Neural-network predictions:

Q: What does ML-r2SCAN with hybrid band edges give for amorphous Er2Si2O7 on Ge (remark: a learned potential made the glass; this method failed a lab check; 4f levels left out)?
A: The electron barrier is 3.46 eV.